Estimated by a model fitted to DFT

The vacancy-Fe pair (Vac_Sn–Fe_i) in rutile SnO2 in P4_2/mnm was studied in estimated DFT-HSE06 (remark: shallow levels aren't counted), where its acceptor level (0/-) below Ec equals 1.08 eV. The N-Li pair (N_O–Li_i) in m-ZrO2 was studied in ML-estimated DFT-HSE06, where its binding energy (N_O^{4+} + Li_i^{+} -> (N_O–Li_i)^{5+}, > 0 is attractive) equals -0.31 eV. Within ML-DFT-HSE06, the Cd-Si pair (Cd_Si–Si_N) in beta-Si3N4 is found to have a binding energy (Cd_Si^{0} + Si_N^{+} -> (Cd_Si–Si_N)^{+}, > 0 is attractive) of 4.81 eV. Within ML-predicted DFT-HSE06, the C-Co pair (C_i–Co_i) in 4H-SiC is found to have a binding energy (neutral defects, > 0 is attractive) of 2.3 eV. Ge on Si's site next to Pd on Si's site in diamond cubic Si in Fd-3m was studied in estimated DFT-HSE06, where its binding energy (neutral defects, > 0 is attractive) equals 0.1 eV. Within ML-predicted DFT-HSE06, the Hf-vacancy pair (Hf_Ti–Vac_O) in rutile TiO2 (remark: shallow levels aren't counted) is found to have a double donor level (2+/+) above Ev of 3.11 eV. The Ge-P pair (Ge_Si–P_Si) in α-quartz SiO2 was studied in ML-estimated DFT-HSE06, where its binding energy (EF at the VBM, > 0 is attractive) equals 0.09 eV. Y on Ga's site next to interstitial Ni in wurtzite GaN in P63mc was studied in surrogate DFT-HSE06 (remark: shallow levels aren't counted), where its double donor level (2+/+) below Ec equals 2.35 eV. Mg on Si's site next to interstitial F in HfSiO4 in I41/amd was studied in estimated DFT-HSE06, where its binding energy (Mg_Si^{0} + F_i^{0} -> (Mg_Si–F_i)^{0}, > 0 is attractive) equals 1.7 eV. Be on Al's site next to Fe on Al's site in α-Al2O3 in R-3c was studied in ML-DFT-HSE06, where its binding energy (Be_Al^{-} + Fe_Al^{-} -> (Be_Al–Fe_Al)^{2-}, > 0 is attractive) equals -0.3 eV. The Mg-Na pair (Mg_In–Na_In) in cubic In2O3 was studied in ML-DFT-HSE06 (remark: shallow levels aren't counted), where its donor level (+/0) above Ev equals 0.42 eV. The Cd-In pair (Cd_Ga–In_Ga) in 3C-GaP was studied in ML-estimated DFT-HSE06, where its binding energy (Cd_Ga^{-} + In_Ga^{0} -> (Cd_Ga–In_Ga)^{-}, > 0 is attractive) equals -0.01 eV. The Ga-S pair (Ga_Si–S_Ge) in zincblende SiGe (long-range-ordered alloy) was studied in ML-DFT-HSE06 (remark: shallow levels aren't counted), where its donor level (+/0) above Ev equals 0.98 eV. Within ML-predicted DFT-HSE06, B on Zn's site next to a vacancy of Ga in InGaZnO4 in P2/m (an ordered alloy) (remark: shallow levels aren't counted) is found to have a double acceptor level (-/2-) above Ev of 1.39 eV. Ni on Zr's site next to Ni on Zr's site in ZrSiO4 in I41/amd was studied in ML-predicted DFT-HSE06, where its binding energy (Ni_Zr^{2-} + Ni_Zr^{2-} -> (Ni_Zr–Ni_Zr)^{4-}, > 0 is attractive) equals -0.8 eV. C on Se's site next to Nb on W's site in 2H-WSe2 in P63/mmc was studied in estimated DFT-HSE06, where its binding energy (C_Se^{-} + Nb_W^{-} -> (C_Se–Nb_W)^{2-}, > 0 is attractive) equals -0.65 eV. The Ti-K pair (Ti_Hf–K_i) in polar orthorhombic HfO2 in Pca2_1 was studied in ML-DFT-HSE06, where its binding energy (EF at the CBM, > 0 is attractive) equals 0.22 eV. Within ML-estimated DFT-HSE06, the In-Ta pair (In_Zr–Ta_Hf) in Hf1 O4 Zr1 in Pc (long-range-ordered alloy) is found to have a binding energy (In_Zr^{0} + Ta_Hf^{+} -> (In_Zr–Ta_Hf)^{+}, > 0 is attractive) of 0.11 eV. Ti on Sc's site next to interstitial H in cubic Sc2O3 in Ia-3 was studied in estimated DFT-HSE06, where its binding energy (Ti_Sc^{+} + H_i^{-} -> (Ti_Sc–H_i)^{0}, > 0 is attractive) equals 0.78 eV. In_i migration in zincblende ZnSe in F-43m (charge state +1) was studied in ML-estimated DFT-r2SCAN, where its migration barrier equals 1 eV. Within surrogate DFT-r2SCAN, migration of the Ag_Zr–Vac_Zr pair in rocksalt ZrN in Fm-3m is found to have a migration barrier of 3.4 eV. Hf_i migration in zincblende CdTe in F-43m (charge state +4) was studied in ML-DFT-r2SCAN, where its migration barrier equals 1.48 eV. Within ML-DFT-HSE06, Ge on Ga's site next to interstitial Ni in β-Ga2O3 in C2/m is found to have a binding energy (EF at midgap, > 0 is attractive) of -0.86 eV. The Ge-O pair (Ge_B–O_i) in cubic BN was studied in ML-DFT-HSE06, where its binding energy (Ge_B^{+} + O_i^{2-} -> (Ge_B–O_i)^{-}, > 0 is attractive) equals 2.28 eV.